Within ML-r²SCAN+rVV10, the Y(0001)/andalusite-structured Al2SiO5(001) interface (remark: this method failed a lab check) is found to have an ideal work of separation of 1.96 J m⁻².

Within ML-HSE06+SOC, In0.9375Ga0.0625As0.1875P0.8125/Al0.625Ga0.375As0.8125Sb0.1875 on Sn0.5625Ge0.4375(001) (remark: this method failed a lab check) is found to have a valence-band offset (In0.9375Ga0.0625As0.1875P0.8125 minus Al0.625Ga0.375As0.8125Sb0.1875) of -0.28 eV.

Within ML-DFT-r2SCAN, Ta47Ti8Co6B39 glass (at.%) (remark: a learned potential made the glass) is found to have a ΔEf of -0.33 eV per atom.

Within ML-DFT-r2SCAN, largely disordered AlNb on an a-HfSiO4 substrate (remark: a learned potential made the glass) is found to have a work of separation W_sep without relaxation of 1.72 J m⁻².

Within ML-r²SCAN+rVV10, Al3Sc(111) on MgAl2O4(001) (spinel structure) (remark: this method failed a lab check) is found to have an ideal work of separation of 0.65 J m⁻².

Within ML-DFT-r2SCAN, V5Mn5P6 (Amm2) is found to have a predicted band gap Eg of 0.00 eV.

CrNb on an a-SiO2 substrate was studied in ML-DFT-r2SCAN (remark: a learned potential made the glass), where its work of separation W_sep without relaxation equals 2.08 J m⁻².

Within ML-r²SCAN+rVV10, amorphous Si15Te65Se20 (remark: a learned potential made the glass) is found to have a density of 4.87 g/cm3.

Cr3Nb on amorphous ZrO2 was studied in ML-DFT-r2SCAN (remark: a learned potential made the glass), where its work of separation W_sep without relaxation equals 3.29 J m⁻².

A neutral Ge vacancy defect (VGe) in La2Ni3SnGe4 (P-4m2) (germanium chemical potential at its upper limit) was studied in ML-DFT-r2SCAN, where its formation energy equals 1.13 eV.

In0.75Ga0.25As0.5625P0.4375/In0.625Al0.125Ga0.25As on InP(001) was studied in ML-HSE06+SOC (remark: this method failed a lab check), where its valence-band offset (In0.75Ga0.25As0.5625P0.4375 minus In0.625Al0.125Ga0.25As) equals -0.12 eV.

TiN(001) on Ti2N(101) (anti-rutile structure) was studied in ML-r²SCAN+rVV10 (remark: this method failed a lab check), where its ideal work of separation equals 2.75 J m⁻².

Within ML-DFT-HSE06, a N-on-Al antisite (NAl) in Al6Ga2AsN7 (P1) (remark: further charges may be stable) is found to have a (0/-) CTL above the VBM of 2.23 eV.

RhPb2 on CdS(000-1) was studied in ML-DFT-r2SCAN, where its interface energy equals 0.35 J m⁻².

SbB15Te16 (Cm) was studied in ML-r²SCAN+D4, where its ε(0) equals 11.4.

Within ML-DFT-PBEsol, a (11-20) slab of BaSnO3 (R3c) is found to have an E_vac − E_VBM of 6.25 eV.